Values estimated by a neural network for known or invented materials

Formula; Symmetry; System; Functional; Remark; Result
amorphous W72Zr28; -; -; ML-r2SCAN; a learned potential made the glass; density 14.44 g/cm³
monolayer WSe2 on VSe2; -; -; ML-r2SCAN+rVV10 with HSE06 band edges; this method failed a lab check; electron barrier 1.56 eV
P4/mmm CoPt(001) on R-3m GaGeTe(0001); -; -; ML-r2SCAN+rVV10 with HSE06 band edges; this method failed a lab check; electron barrier 0.47 eV
Mn4CoSb2; I4/mcm; -; ML-r2SCAN; -; plasma frequency 2.49 eV
glassy SiAsPSe (atomic ratio Si:As:P:Se = 12:27:37:24); -; -; ML-r2SCAN+rVV10; a learned potential made the glass; Young's modulus 23.8 GPa
ZnCa7Te8; F-43m; tellurium-on-zinc antisite (TeZn); ML-DD-RSH-CAM; further charges may be stable; transition level above valence band (0/-1) 2.19 eV
ScCu4Zn; Cmmm; (201) surface; ML-r2SCAN; -; surface energy 1.59 J/m2
Pd3Ca2Sb2; C2/m; -; ML-r2SCAN; -; estimated band gap 0.00 eV
Ti3InN5; P63/mmc; neutral vacancy on the nitrogen sublattice (VN), N-rich; ML-r2SCAN; -; defect formation energy -0.16 eV
RhSnCl5; P212121; Co on Sn's site; an ML model of the study of a defect (r2SCAN+rVV10, against HSE06's band edges); further charges may be stable; defect's formation energy in mid-gap, under the growth that favours it 0.98 eV
PbFeMnSe4O14; C2/m; -; ML-r2SCAN+U, with PBEsol+U's ε∞; -; static permittivity 15.4
glassy Ta17Al9.3Si5.8O67.9; -; -; ML-r2SCAN with HSE06's shift; "a learned potential made the glass; this method failed a lab check"; estimated Tauc gap 4.92 eV